Fr2TcI2Cl4 (I4/mmm) / ML-r2SCAN+rVV10 / electron effective mass 7.3 m_e
LiUSbS2Br8 (P-1) / ML-r2SCAN+rVV10 / electron effective mass 26.7 m_e